Estimated by a model fitted to DFT

When Ti (0001) on α-MoB-structured MoB (112) is calculated with surrogate r²SCAN+rVV10 (remark: this method has passed no lab check, and failed one on pairs that react), the work of separation is 5.15 J/m².
When a TaC (100) (Fm-3m)/MoB2 (10-14) (R-3m) stack is calculated with surrogate r²SCAN+rVV10, the work of separation is 2.49 J/m².
We ran surrogate r²SCAN+rVV10 on a Ba2ZnN2 (001) (I4/mmm)/Te (10-10) (P3_121) stack and found that its work of separation is 0.66 J/m².
When Ba (110) on orthorhombic perovskite-structured CaTiO3 (001) is calculated with surrogate r²SCAN+rVV10 (remark: this method failed a lab check: a work of adhesion's change between two substrates), the work of separation is 1.13 J/m².